# Learned estimates of DFT results for known or invented materials (not simulated directly)

| formula | space group | case | functional | remark | result |
|---|---|---|---|---|---|
| intermetallic MnRuPtAl | No. 216 | - | ML-r²SCAN | - | predicted band gap 0.0 eV |
| PtSe$_{2}$ monolayer/PdTe$_{2}$ | - | - | ML-r2SCAN+rVV10 with HSE06 band edges | this method failed a lab check | n-type Schottky barrier height 0.7 eV |
| Li$_{2}$SbNbO$_{6}$ | No. 146 | copper substitutional on oxygen (CuO) | ML-HSE | further charges may be stable | (0/+) donor level above the valence band 3.7 eV |
| YInSe$_{3}$ (yttrium indium selenide) | No. 63 | - | ML-r²SCAN | - | optical dielectric constant calculated with r2SCAN 9 |